Estimated by a model fitted to DFT

Compound, Symmetry, System, Functional, Result
β-Ga2O3, C2/m, tungsten in place of one gallium atom next to a V_O vacancy, ML-estimated HSE06, Fermi-level-dependent binding energy at mid-gap -0.89 eV
monoclinic HfO2, P21/c, Na_i interstitial beside Sc on the Hf site, ML-predicted HSE06, binding energy (attraction positive) for Sc_Hf(0) + Na_i(+1) → Sc_Hf–Na_i(+1) 0.3 eV